Surrogate-model predictions

ML-HSE06 gives the Mn_Ga-P_Ga complex in wurtzite GaN (space group P63mc) a binding energy (positive if they attract) (Fermi level at the valence band's top) of -1.01 eV.
estimated HSE06 predicts that a complex of Zr substituting for Al and a Co atom at an interstitial site in theta-Al2O3 has a binding energy in the neutral charge state of 1.2 eV.
ML-predicted HSE06 gives substitutional As on the O site paired with W at a site normally held by Hf at nearest-neighbour distance in monoclinic HfO2 a pair binding energy (As_O(-1) + W_Hf(-1) → As_O–W_Hf(-2)) of 0.76 eV.
ML-predicted HSE06 gives Ti at a site normally held by Ge and Ni at an interstitial site on neighbouring sites in quartz-type GeO2 a binding energy of the pair in charge state 0 of 0.14 eV.